These calculated values have been blurred a little, so none is exact.

Entry for the In0.1875Al0.125Ga0.6875Sb/Ga0.0625Al0.9375Sb heterojunction (substrate: InAs0.5Sb0.5(001)): approximate HSE06 with spin–orbit coupling conduction band offset Ec(Al0.9375Ga0.0625Sb) − Ec(In0.1875Al0.125Ga0.6875Sb) = about 0.65 eV.
Going by approximate HSE06 with spin–orbit coupling, the conduction band offset Ec(In0.5625Ga0.4375As0.25Sb0.75) − Ec(GaSb) for GaSb/In0.5625Ga0.4375As0.25Sb0.75 on GaSb(001) should be about -0.3 eV.
Estimated conduction band offset Ec(Cd0.0625Zn0.9375O) − Ec(Mg0.375Zn0.625O) for the Zn0.625Mg0.375O/Zn0.9375Cd0.0625O heterojunction (substrate: ZnO(0001)) (approximate HSE06 with spin–orbit coupling): -0.44 eV.
Within the approximate HSE06 with spin–orbit coupling approximation, the conduction band offset Ec(In0.6875Al0.3125As0.0625P0.9375) − Ec(In0.25Al0.5625Ga0.1875As) for the In0.25Al0.5625Ga0.1875As/In0.6875Al0.3125As0.0625P0.9375 heterojunction (substrate: GaAs(001)) takes the value -0.07 eV.
With exchange and correlation described by approximate HSE06 with spin–orbit coupling, the conduction band offset Ec(Al0.5625Ga0.4375Sb) − Ec(InAs0.75Sb0.25) for the InSb0.25As0.75/Ga0.4375Al0.5625Sb heterojunction (substrate: GaSb(001)) is 1.5 eV.
When AlAs/In0.3125Al0.6875P on GaAs(001) is treated with approximate HSE06 with spin–orbit coupling, the conduction band offset Ec(In0.3125Al0.6875P) − Ec(AlAs) is 0.04 eV.
If you need the conduction band offset Ec(In0.3125Al0.125Ga0.5625P) − Ec(Al0.375Ga0.625As0.875P0.125) for the Al0.375Ga0.625As0.875P0.125/In0.3125Al0.125Ga0.5625P heterojunction (substrate: GaAs(001)), approximate HSE06 with spin–orbit coupling gives -0.28 eV.
The conduction band offset Ec(Zn0.25Cd0.75Se) − Ec(Hg0.625Mg0.375S0.8125Se0.1875) that approximate HSE06 with spin–orbit coupling assigns to the Hg0.625Mg0.375S0.8125Se0.1875/Cd0.75Zn0.25Se heterojunction (substrate: ZnTe(001)) is about 0.31 eV.
The table lists the approximate dielectric-dependent hybrid with spin–orbit coupling conduction band offset Ec(β-AlIn0.25Ga0.75O3) − Ec(β-In0.25Ga1.75O3) for the β-Ga1.75In0.25O3/β-AlGa0.75In0.25O3 heterojunction (substrate: β-Ga2O3(001)) as about 0.8 eV.
With the approximate HSE06 with spin–orbit coupling functional, the conduction band offset Ec(Zn0.3125Cd0.6875Se) − Ec(Cd0.5Mg0.5S0.4375Se0.5625) for Cd0.5Mg0.5S0.4375Se0.5625/Zn0.3125Cd0.6875Se on InP(001) works out to about -0.48 eV.
Result for the KSb0.75Ta0.25O3/CaZrO3 heterojunction (substrate: SrTiO3(001)) (remark: this method failed a lab check: barrier for electrons), approximate dielectric-dependent hybrid with spin–orbit coupling level, conduction band offset Ec(CaZrO3) − Ec(KTa0.25Sb0.75O3): 2.96 eV.
If you need the conduction band offset Ec(In0.625Al0.375As0.1875P0.8125) − Ec(InP) for InP/In0.625Al0.375As0.1875P0.8125 on InP(001), approximate HSE06 with spin–orbit coupling gives 0.3 eV.
Our approximate HSE06 with spin–orbit coupling estimate of the conduction band offset Ec(ZnS0.1875Se0.8125) − Ec(Ge) for the Ge/ZnSe0.8125S0.1875 heterojunction (substrate: Ge(110)) (remark: this method failed a lab check: barrier for electrons) is 0.29 eV.
